Surrogate-model predictions

SrBr2 (001) (P4/n)/CsAu (100) (Pm-3m) by estimated r2SCAN+rVV10 → W_sep 0.52 J m-2
P63/mcm Zr5Al3C(10-10) on I41/a BaMoO4(001) by estimated r2SCAN+rVV10 (remark: this method failed a lab check: work of separation) → W_sep 1.06 J m-2
CaF2 (110) (Fm-3m)/PbS (100) (Fm-3m) by estimated r2SCAN+rVV10 → W_sep 0.44 J m-2
IrP3 (100) (Im-3)/Ge (100) (Fd-3m) by estimated r2SCAN+rVV10 → W_sep 1.99 J m-2